Task: estimate the ML-HSE06 + SOC result for Cd0.9375Mg0.0625Te/CdTe on CdTe(001) (remark: this method failed a lab check).
Answer: conduction band offset of the second layer with respect to the first layer -0.05 eV

Task: estimate the ML-HSE06 + SOC result for the junction between AlSb and CdSe, coherently strained to (110)-oriented InP (remark: this method failed a lab check).
Answer: valence band offset of the first layer with respect to the second layer 1.33 eV

Task: estimate the ML model of a learned potential result for a-Se0.77As0.13Ge0.1.
Answer: mass density ρm 4.08 g/cc

Q: What does ML-r2SCAN+rVV10 give for NaLi2OBr (P4/mmm)?
A: The effective mass of holes is 1.85 m_0.

Q: What does ML-DFT-r2SCAN give for AuZr on amorphous ZrO2 (remark: a learned potential made the glass; this method failed a lab check)?
A: The effective work function of the metal on the dielectric is 3.73 eV.

Task: estimate the ML-DFT-r2SCAN result for LiSc7S5 (Cmcm).
Answer: plasma frequency 2.41 eV

Q: What does ML-r2SCAN+U+rVV10 give for Mn4SiO4(TeO3)Cl2 (P2_1/m)?
A: The formation energy is -2.03 eV atom⁻¹.

Q: What does ML-DFT-r2SCAN give for ScHf2Ni9 (R-3m)?
A: The plasma frequency is 2.73 eV.

Task: estimate the ML-DFT-r2SCAN result for Ca8ZnSn2 (C2/m).
Answer: B0 27.8 GPa

Q: What does ML-DFT-PBEsol give for the (01-15) face of PbSbPS (R3m)?
A: The vacuum work function is 4.24 eV.

Q: What does ML-DFT-r2SCAN give for WC on Si(001), with segregated Ga?
A: The specific interfacial energy is 2.30 J m⁻².

Q: What does ML-r2SCAN+rVV10 give for a-Se0.64Te0.29Ge0.07 (remark: a learned potential made the glass)?
A: The Young modulus is 15.1 GPa.

Task: estimate the ML-r2SCAN and r2SCAN+rVV10 result for NaZr3Zn3GaSe17 (P-1).
Answer: low-frequency dielectric constant 12.8

Q: What does ML-r2SCAN+rVV10 with HSE06 band edges give for a Fe(110)/KCl(110) stack?
A: The electron barrier height is 2.16 eV.

Q: What does ML-r2SCAN+U+rVV10 give for La3ScNiO6 (R-3c)?
A: The predicted Eg is 2.17 eV.

Q: What does ML-r2SCAN+D3 give for a-Se0.58Sb0.29Ga0.08Si0.05 (remark: a learned potential made the glass)?
A: The formation energy is -0.29 eV atom⁻¹.

Task: estimate the ML-r2SCAN+rVV10 with HSE06 band edges result for monolayer InSe on Cu(111) (remark: this method failed a lab check).
Answer: electron barrier height 0.23 eV

Q: What does ML-r2SCAN+rVV10 give for a Sr(111)/Nb2O5(111) stack (remark: this method failed a lab check)?
A: The work of interfacial separation per unit area is 2.14 J m⁻².

Task: estimate the ML-DFT-r2SCAN result for Bi3In on amorphous Al2O3, with 2 O/nm² at the interface (remark: a learned potential made the glass; this method failed a lab check).
Answer: effective work function of the metal on the dielectric 4.65 eV

Task: estimate the ML-r2SCAN+rVV10 result for amorphous Hf54Si29Al17 oxynitride with 50% N (remark: a learned potential made the glass).
Answer: Young modulus 162 GPa

Q: What does ML-r2SCAN+rVV10 give for Ni2Sn4Te (Cm)?
A: The modulus of rigidity (G) is 33.1 GPa.

Q: What does ML-r2SCAN+U give for Mo and Ni on each other's sites in Ba2NiMoO6 (I4/m) (charge: 0)?
A: The close anti-site pair energy is 2.85 eV.

Task: estimate the ML-DFT-r2SCAN result for Au2TiTe6 (P-31m).
Answer: predicted Eg 0.00 eV

Task: estimate the ML-DFT-r2SCAN result for Ni4IrGa (C2/m).
Answer: formation energy -0.13 eV atom⁻¹

Task: estimate the ML-r2SCAN, quasi-harmonic to first order result for BaPbF4 (P4/mmm).
Answer: average linear CTE at 300 K (r2SCAN) 20.7 10⁻⁶/K

Task: estimate the ML-DFT-r2SCAN result for Mn4CdCo3O8 (I-42d).
Answer: predicted Eg 0.21 eV

Task: estimate the ML-r2SCAN with HSE06 band edges result for the P_S defect in Hf2N2S (P-3m1) (at the defect's most favorable μ limit) (remark: further charges may be stable).
Answer: energy of defect formation with the Fermi level at the gap centre 0.57 eV

Q: What does ML-r2SCAN+rVV10 with HSE06 band edges give for a Tl(0001)/PbWO4(001) stack?
A: The electron barrier height is 0.82 eV.

Task: estimate the ML-r2SCAN+D4 result for the (100) face of Sc7Al (Fm-3m).
Answer: γ_surf 1.25 J m⁻²

Task: estimate the ML-r2SCAN+U result for CsRbWO2F4 (P1).
Answer: formation energy -2.83 eV atom⁻¹

Q: What does ML-DFT-r2SCAN give for Sr2Ga3Si4 (C2/m)?
A: The B0 is 61 GPa.

Task: estimate the ML-DFT-r2SCAN result for KRhIr3Sn4 (Pma2).
Answer: predicted Eg 0.00 eV